| crystal | space group | system | theory | remark | result |
|---|---|---|---|---|---|
| As2MgSi | I-42d | arsenic monovacancy (V_{As}) | ML-r2SCAN with HSE06 band edges | further charges may be stable | (-1/0) defect level above the top of the valence band 0.99 eV |
| A15 W | - | La at infinite dilution | ML-r2SCAN | - | impurity solution energy relative to its pure element 5.23 eV |
| amorphous Hf55Al32Sc13 oxynitride with 25% N | - | - | ML-r2SCAN+rVV10 | a learned potential made the glass | E-modulus 159 GPa |
| Au | Fm-3m | dilute Cu solute | ML-r2SCAN | - | impurity solution energy relative to its pure element 0.02 eV |
| non-crystalline Ga18.5Si9.2W6.5O65.8 | - | - | ML-r2SCAN | a learned potential made the glass | DC dielectric constant 7.6 |
| Cu2La2O2STe | P4mm | nitrogen on the sulfur site (N_{S}) | ML-DD-RSH-CAM | further charges may be stable | (-1/0) defect level above the top of the valence band 0.73 eV |
| NaO6SiSrTa | F-43m | nitrogen on the oxygen site (N_{O}) | ML-HSE06 | further charges may be stable | (0/+1) defect level above the top of the valence band 1.36 eV |
| amorphous SiO2/HfO2 with a mixed-oxide dipole layer (75% Sn, 25% Th) | - | - | ML-r2SCAN | a learned potential made the glass; this method failed a lab check; the HfO2 is largely crystalline | ΔV_th -0.100 V |
| Ti(10-10)/single-layer h-BN junction | - | - | ML-r2SCAN+rVV10 with HSE06 band edges | this method failed a lab check | Schottky barrier height for electrons 1.81 eV |
| La3NSb | Pnma | neutral nitrogen monovacancy (V_{N}), N-rich | ML-r2SCAN | - | formation energy 3.73 eV |
| Al2O3 with a ReW overlayer | - | - | ML-r2SCAN | a learned potential made the glass; this method failed a lab check | effective work function (EWF) 4.14 eV |
| SnSe(010) (Cmcm) with a Cu(110) overlayer | - | - | ML-r2SCAN+rVV10 with HSE06 band edges | this method failed a lab check | Schottky barrier height for electrons 0.02 eV |
| GaNaS4Zn2 | I-42m | - | ML-r2SCAN | - | isotopically pure average lattice thermal conductivity at room temperature (r2SCAN, BTE) 5.8 W/m-K |
| LaYTaVO8 | I-43m | - | ML-r2SCAN | - | shear modulus 46.3 GPa |
| crystalline NbTaN2 on amorphous ZrO2 | - | - | ML-r2SCAN | a learned potential made the glass | unrelaxed W_ad 2.14 J/m^2 |
| Hf(0001)/single-layer h-BN junction | - | - | ML-r2SCAN+rVV10 | - | work per unit area to rigidly separate the interface 1.55 J/m^2 |
| ordered BaFeAgTe2.25Se0.75 | Pnma | - | ML-r2SCAN | - | formation enthalpy -0.84 eV atom⁻¹ |
| Y12Ni6Cd | Im-3 | - | ML-r2SCAN | - | K_0 57 GPa |
| Ba3CrO6 | C2/m | - | ML-r2SCAN | - | static dielectric constant κ 30.3 |
| PTh2(211) surface | I4/mcm | - | ML-r2SCAN | - | surface energy 1.29 J/m^2 |
| Al4Ca2Ge2Ir | I4/mmm | - | ML-r2SCAN | - | resistivity ρ at 300 K 37.2 μΩ-cm |
| CaO3Ti(01-12) surface | R3c | from the bulk band edges | ML-HSE06 | - | E_vac − E_VBM 6.96 eV |
| Li2Pd2Tm(100) surface | I4/mmm | - | ML-r2SCAN | - | E_ads(O) from r2SCAN -2.42 eV |
| Po4Se4SiV4 | I-4 | - | ML-r2SCAN | - | shear modulus 21.5 GPa |